* F-doped Ag at 800 K: ML-r2SCAN meta-GGA ΔG_seg at grain boundaries -0.59 eV
* RbAuTe(010) surface (space group Cmcm), from the bulk band edges: ML-r²SCAN+rVV10 VBM depth below vacuum 4.07 eV